Please note that all values here are machine-learned estimates of the indicated method's results, not actual calculations or measurements. Some random noise has been added.

Here the segregation energy (minimum dopant energy over interface sites minus its energy within the semiconductor) for the Be-on-Si substitution located at the SiGe(110)/Nb3Rh boundary (remark: an idealized interface) is given by surrogate r2SCAN as about -1.5 eV.
The table lists the surrogate r2SCAN+rVV10 relaxed adhesion energy (work per area to split the interface, minimized over which surface keeps the impurity) for TiAl(101) on ZrO2-ended BaZrO3(001) (cubic perovskite structure) with S at a coverage of 0.46 ML trapped beneath the film (remark: this method failed a lab check: a work of adhesion's change between two substrates) as 0.7 J/m2.
Q: What is the surrogate HSE06 complex binding energy (sum of the two neutral formation energies minus that of the neutral pair) for a defect pair in silicon with a substitutional Sc atom next to Sc substituting for Si? A: 2.2 eV.
The surrogate r2SCAN+rVV10 interfacial work of separation for an overlayer of Pt3Sn(111) on V-ended aluminium diboride-type VB2(0001) with 1.4e15 B atoms per square centimetre at the buried interface (remark: this method has passed no lab check, and failed one on pairs that react) is 3.7 J/m2.
The interface segregation energy (lowest-energy interface site minus semiconductor bulk site) obtained with surrogate r2SCAN for the La/Si(110) heterointerface hosting Zr at an interstitial site (remark: an idealized interface) is -2.4 eV.
The defect-pair binding energy for the nearest-neighbour configuration of vanadium at an interstitial site and the Sc_i defect in SiGe (remark: all defects neutral), according to surrogate HSE06, is 1.59 eV.
Here the segregation energy (best interface site versus semiconductor bulk, negative values favour pile-up) for the Ag_i defect at the Si(001) face beneath a layer of HfMo2 (relaxed from COD 1522747) (remark: an idealized interface) is given by surrogate r2SCAN as about -2.4 eV.
